Compound; Symmetry; Case; Method; Migration energy [eV]
LiCaV3MoO12; C2/m, no. 12; Ca vacancy (v_Ca) diffusion, ion charge: 2, path: the easiest; ML-HSE06 on a learned potential's paths; 1.74